Within ML-r2SCAN, a pair of Cs_Y and Y_Cs antisite defects in Cs₂CeY₂S₆ in C2/m, monoclinic (charge: 0) is found to have a formation energy of a close antisite pair of 2.74 eV.

A pair of Ra_Br and Br_Ra antisite defects in Ra₂InO₃Br in P4/nmm, tetragonal (charge: 0) was studied in ML-r2SCAN, where its formation energy of a close antisite pair equals 5.74 eV.